Learned estimates of DFT results for possibly hypothetical materials

| Formula | Space group | Case | Theory | Electron work function [eV] |
|---|---|---|---|---|
| tetragonal LiY4O5 | I4/m, No. 87 | (100) surface plane | ML-r²SCAN | 2.77 |